Approximate values from a learned model for known or invented materials:

Ca4Cu20In6Sr5Zn5 (space group R3m) by ML-r2SCAN meta-GGA -> width of the photon-energy range with hyperbolic dispersion 0.00 eV
LaP6Zr4 (space group Cmcm) by ML-r2SCAN meta-GGA -> width of the photon-energy range with hyperbolic dispersion 0.05 eV
AlCaHf2Os4 (space group R-3m) by ML-r2SCAN meta-GGA -> width of the photon-energy range with hyperbolic dispersion 0.00 eV
SmAgSn (space group P-62m) by ML-r2SCAN meta-GGA -> width of the photon-energy range with hyperbolic dispersion 0.00 eV
Gd5Sn3O (space group P63/mcm) by ML-r2SCAN meta-GGA -> width of the photon-energy range with hyperbolic dispersion 0.00 eV
Ni2TiGa (space group P63/mmc) by ML-r2SCAN meta-GGA -> width of the photon-energy range with hyperbolic dispersion 0.00 eV
CuHf4N2O (space group P-6m2) by ML-r2SCAN meta-GGA -> width of the photon-energy range with hyperbolic dispersion 0.00 eV
Mg6Ni2Sb (space group Immm) by ML-r2SCAN meta-GGA -> width of the photon-energy range with hyperbolic dispersion 0.00 eV
Rh3TaTi2 (space group P4/mmm) by ML-r2SCAN meta-GGA -> width of the photon-energy range with hyperbolic dispersion 0.00 eV
Co6Ge11Pd2Y3Yb (space group P-4) by ML-r2SCAN meta-GGA -> width of the photon-energy range with hyperbolic dispersion 0.00 eV
ordered SrPt2Sn0.5Ge1.5 (space group P-4m2) by ML-r2SCAN meta-GGA -> width of the photon-energy range with hyperbolic dispersion 0.00 eV
Mg3Rh2ScSn14 (space group Amm2) by ML-r2SCAN meta-GGA -> width of the photon-energy range with hyperbolic dispersion 0.00 eV
AuGa3Sc3Sn2 (space group P-62m) by ML-r2SCAN meta-GGA -> width of the photon-energy range with hyperbolic dispersion 0.00 eV
Ag9Pt3Y (space group C2/m) by ML-r2SCAN meta-GGA -> width of the photon-energy range with hyperbolic dispersion 0.00 eV
Mg3Ni12Sb (space group P4/mmm) by ML-r2SCAN meta-GGA -> width of the photon-energy range with hyperbolic dispersion 0.00 eV
Ba2Ni (space group Pnma) by ML-r2SCAN meta-GGA -> width of the photon-energy range with hyperbolic dispersion 0.00 eV